Surrogate-model predictions

We ran estimated r2SCAN+rVV10 on a Hf₅Te₄ (110)/CaWO₄ (001) stack (remark: this method failed a lab check: work of separation) and found that its work per unit area to separate the interface into two free surfaces is 0.93 J/m^2.
We ran estimated r2SCAN+rVV10 on a NiSi (001)/YIr₂ (100) stack and found that its work per unit area to separate the interface into two free surfaces is 4.59 J/m^2.
We ran estimated r2SCAN+rVV10 on a Hf₃Al₃C₅ (0001)/Tc (10-11) stack and found that its work per unit area to separate the interface into two free surfaces is 4.01 J/m^2.
We ran estimated r2SCAN+rVV10 on an Os (0001)/La₁₀Si₈O₃ (10-10) stack and found that its work per unit area to separate the interface into two free surfaces is 3.48 J/m^2.
We ran estimated r2SCAN+rVV10 on a TiRu (111)/CaZnF₄ (001) stack (remark: this method failed a lab check: work of separation) and found that its work per unit area to separate the interface into two free surfaces is 1.53 J/m^2.
We ran estimated r2SCAN+rVV10 on a TaP (103)/Ni (111) stack and found that its work per unit area to separate the interface into two free surfaces is 3.59 J/m^2.
We ran estimated r2SCAN+rVV10 on Fm-3m Rh(100) on Fm-3m CdF2(111) (remark: this method failed a lab check: work of separation) and found that its work per unit area to separate the interface into two free surfaces is 0.93 J/m^2.
When a NbB₂ (11-20)/CoAl (110) stack is calculated with estimated r2SCAN+rVV10, the work per unit area to separate the interface into two free surfaces is 3.84 J/m^2.
We ran estimated r2SCAN+rVV10 on a Ca (111)/PbTi₃O₇ (001) stack (remark: this method failed a lab check: work of separation) and found that its work per unit area to separate the interface into two free surfaces is 2.44 J/m^2.
When an IrO₂ (100)/Sr (10-11) stack is calculated with estimated r2SCAN+rVV10, the work per unit area to separate the interface into two free surfaces is 4.52 J/m^2.
We ran estimated r2SCAN+rVV10 on the Si-terminated Mo₅Si₃ (110)–Tl (0001) interface (remark: this method has passed no lab check, and failed one on pairs that react) and found that its reversible work per unit area to separate the interface into two free surfaces is 1.2 J/m^2.
We ran estimated r2SCAN+rVV10 on an Al (100)/Ir (110) stack and found that its work per unit area to separate the interface into two free surfaces is 5.48 J/m^2.
We ran estimated r2SCAN+rVV10 on a Cu (100)/Zn₃Mo₂O₉ (101) stack (remark: this method failed a lab check: work of separation) and found that its work per unit area to separate the interface into two free surfaces is 0.82 J/m^2.
We ran estimated r2SCAN+rVV10 on a Pd₅B₂ (201)/CaAg (010) stack and found that its work per unit area to separate the interface into two free surfaces is 2.5 J/m^2.
We ran estimated r2SCAN+rVV10 on a GdGaO₃ (110)/BaAl₂O₄ (0001) stack and found that its work per unit area to separate the interface into two free surfaces is 2.51 J/m^2.
When Pbam Ru5Si3(100) on Pnnm CaCl2(010) is calculated with estimated r2SCAN+rVV10 (remark: this method failed a lab check: work of separation), the work per unit area to separate the interface into two free surfaces is 0.78 J/m^2.
We ran estimated r2SCAN+rVV10 on a HfGe₂ (001)/GaO₂H (100) stack (remark: this method failed a lab check: work of separation) and found that its work per unit area to separate the interface into two free surfaces is 0.72 J/m^2.
We ran estimated r2SCAN+rVV10 on a ZrN (100)/BiTi₈O₇ (010) stack and found that its work per unit area to separate the interface into two free surfaces is 1.53 J/m^2.
We ran estimated r2SCAN+rVV10 on a LaPd₃ (111)/GeSe (100) stack (remark: this method failed a lab check: work of separation) and found that its work per unit area to separate the interface into two free surfaces is 1.44 J/m^2.
We ran estimated r2SCAN+rVV10 on a Pd (111)/Ni₃Ge (110) stack and found that its work per unit area to separate the interface into two free surfaces is 4.16 J/m^2.
We ran estimated r2SCAN+rVV10 on a NdOCl (001)/rhombohedral Al₂O₃ (0001) stack and found that its work per unit area to separate the interface into two free surfaces is 0.56 J/m^2.
When a Hf₂Ge (211)/NbRh₃ (100) stack is calculated with estimated r2SCAN+rVV10, the work per unit area to separate the interface into two free surfaces is 4.82 J/m^2.
We ran estimated r2SCAN+rVV10 on Fm-3m Au(111) on R-3c GaF3(10-14) (remark: this method failed a lab check: work of separation) and found that its work per unit area to separate the interface into two free surfaces is 0.47 J/m^2.
We ran estimated r2SCAN+rVV10 on a ScAl₃ (100)/TmTl (110) stack and found that its work per unit area to separate the interface into two free surfaces is 1.99 J/m^2.